Estimated by a model fitted to DFT

{"formula": "Pmn21 WTe2(001) on C2/c BiVO4(110)", "xc": "ML-r2SCAN+rVV10", "remark": "this method failed a lab check: work of separation", "interface separation energy [J/m^2]": 0.34}
{"formula": "tetragonal Sn (101)/orthorhombic PtO2 (100) stack", "xc": "ML-r2SCAN+rVV10", "remark": "this method failed a lab check: work of separation", "interface separation energy [J/m^2]": 2.85}
{"formula": "rhombohedral TlErS2 (0001)/trigonal MgBr2 (0001) stack", "xc": "ML-r2SCAN+rVV10", "interface separation energy [J/m^2]": 0.17}
{"formula": "I41md NbAs(001) on Fm-3m LiCl(100)", "xc": "ML-r2SCAN+rVV10", "remark": "this method failed a lab check: work of separation", "interface separation energy [J/m^2]": 1.01}
{"formula": "α-W (110)/hexagonal NbN (10-10) stack", "xc": "ML-r2SCAN+rVV10", "interface separation energy [J/m^2]": 3.73}
{"formula": "bct In (001)/rhombohedral AgInO2 (01-12) stack", "xc": "ML-r2SCAN+rVV10", "remark": "this method failed a lab check: work of separation", "interface separation energy [J/m^2]": 1.07}
{"formula": "cubic Ir (111)/orthorhombic Cu2GeTe3 (121) stack", "xc": "ML-r2SCAN+rVV10", "interface separation energy [J/m^2]": 2.6}
{"formula": "hexagonal Ti2AlC (0001)/cubic Ar (100) stack", "xc": "ML-r2SCAN+rVV10", "remark": "this method failed a lab check: work of separation", "interface separation energy [J/m^2]": 0.2}